Throughout this document, values are a machine-learned model's estimates of what the named functional would produce, not calculations or measurements. Some random noise has been added.

For a single O interstitial bound to a vacancy decorated with two Be on adjacent substitutional sites in Si, the ML-HSE06 interstitial trapping energy (energy before capture minus energy after, neutral charge states throughout) is 2.7 eV.
Using ML-HSE06, we find that the pairwise binding energy for H on the Ge sublattice and Sc on the Si sublattice side by side in SiGe, ordered as zinc blende (the real alloy is random) (remark: all defects neutral) is about 2.7 eV.
For the Pt_i defect captured by a vacancy left by a missing Ge atom in germanium (remark: all defects neutral), ML-HSE06 gives the pair binding energy as about 3.48 eV.
In the case of an extra N atom between lattice sites held at a vacancy with one N on neighbouring lattice sites in Si, the incremental binding energy (separate cluster and interstitial minus the combined complex, all neutral) from ML-HSE06 is 4.48 eV.
ML-HSE06 | Be at a site normally held by Si next to In substituting for Ge in SiGe (F-43m) | complex binding energy (sum of the two neutral formation energies minus that of the neutral pair) | 0.73 eV
For a cluster of one As substituted next to a vacancy in silicon after capturing a single vanadium interstitial, the interstitial detachment energy (cost of moving the added interstitial far from the cluster, all species neutral) expected from ML-HSE06 is 2.97 eV.
Using ML-HSE06, we find that the neutral-pair binding energy for interstitial Co with an interstitial vanadium atom as its nearest neighbour in Si is 1.5 eV.
Turning to a complex of Sn at a site normally held by Ge and P substituting for Ge at nearest-neighbour separation in Ge, the ML-HSE06 binding energy (separated minus paired, all defects neutral) amounts to about 0.4 eV.
The defect-pair binding energy (all species neutral, positive for attraction) for C at a site normally held by Si paired with an extra Pd atom between lattice sites at nearest-neighbour distance in silicon, according to ML-HSE06, is 0.1 eV.
Property: binding energy (separated minus paired, all defects neutral); system: an extra H atom between lattice sites immediately neighbouring interstitial Zr in Si (Fd-3m); ML-HSE06 value: 1.4 eV.
Checked the ML-HSE06 attachment energy (one extra neutral interstitial joining a neutral cluster, positive if bound) for a vacancy with three N on neighbouring lattice sites in Si after capturing an extra Ni atom between lattice sites and got 1.9 eV.
Evaluating the pair binding energy (neutral charge states, negative if unbound) for Mo on the Ge sublattice with an interstitial vanadium atom as its nearest neighbour in germanium with ML-HSE06 gives 2.7 eV.
Applied to a defect pair in SiGe, ordered as zinc blende (the real alloy is random) with Se at a site normally held by Ge next to an empty Si lattice site, ML-HSE06 gives the neutral-state binding energy as 2.72 eV.
Within the ML-HSE06 approximation, the incremental interstitial binding energy for a cluster of four Al substituted next to a vacancy in Si (Fd-3m) after capturing C at an interstitial site (remark: all defects neutral) takes the value 4.86 eV.
